crystal & space group & system & theory & remark & result \\
\hline
ordered Hg$_{0.25}$Zn$_{0.75}$Se & P-43m & 300 K & ML-r2SCAN+rVV10 & - & lattice thermal conductivity κ$_{pure}$ of isotopically pure material 2.88 W m⁻¹ K⁻¹ \\
Co$_{5}$Ge$_{3}$ & P3m1 & - & ML-DFT-r2SCAN & - & modulus of rigidity 66 GPa \\
interface of Al$_{0.0625}$Ga$_{0.9375}$As$_{0.4375}$Sb$_{0.5625}$ with AlP$_{0.3125}$Sb$_{0.6875}$, strained to GaAs (001) & - & - & ML-HSE06+SOC & this method failed a lab check & barrier height for holes going from Al$_{0.0625}$Ga$_{0.9375}$As$_{0.4375}$Sb$_{0.5625}$ to AlP$_{0.3125}$Sb$_{0.6875}$ 0.34 eV \\
Ce$_{3}$SiS$_{2}$(103) surface & Immm & - & an ML model of the study of adsorption in HSE06 (starting from r2SCAN's structures) & - & energy of adsorption of CO from the Heyd–Scuseria–Ernzerhof (HSE06) functional -1.15 eV \\
Ti$_{2}$Ga contact to 3C-SiC(110) & - & - & ML-DFT-r2SCAN & - & interface energy E$_{int}$ 1.44 J/m2 \\
CrTaO$_{4}$ (chromium tantalate) & I4$_{1}$md & - & ML-r2SCAN+U & - & average electron effective mass 1.76 m_e \\
NaInSe$_{2}$ & P6$_{3}$/m & neutral missing Na atom, Na-rich & ML-DFT-r2SCAN & - & defect formation enthalpy ΔH$_{f}$ 3.31 eV \\
Ba$_{2}$Pt$_{3}$O$_{8}$ & R-3m & - & ML-DFT-r2SCAN & - & total (electronic + ionic) dielectric constant 10.1 \\
orthorhombic AlGaN$_{2}$(100) [wurtzite (11-20)]/cubic PbS(111) interface & - & - & ML-r2SCAN+rVV10 with HSE06 band edges & - & barrier height for holes going from AlGaN$_{2}$ to PbS -1.90 eV \\
Ba$_{4}$AgInSe$_{6}$(010) surface & P2$_{1}$/c & - & ML-DFT-r2SCAN & - & ionization potential 4.15 eV \\
interface of In$_{0.5625}$Al$_{0.1875}$Ga$_{0.25}$As$_{0.4375}$P$_{0.5625}$ with InAs$_{0.3125}$P$_{0.6875}$, strained to InP (001) & - & - & ML-HSE06+SOC & this method failed a lab check & barrier height for electrons going from In$_{0.5625}$Al$_{0.1875}$Ga$_{0.25}$As$_{0.4375}$P$_{0.5625}$ to InAs$_{0.3125}$P$_{0.6875}$ -0.26 eV \\
EuIrIn$_{4}$ & P-3 & - & ML-DFT-r2SCAN & - & estimated bandgap 0.00 eV \\